A fitted model's guesses (not simulated directly).

ML-r2SCAN + SOC run on LiHfPtIn [F4̄3m] finished: SOC-induced valence-band spin splitting = 54.22 meV
ML-r2SCAN + SOC run on SrAgScS₃ [P2₁/m] finished: SOC-induced valence-band spin splitting = 0.00 meV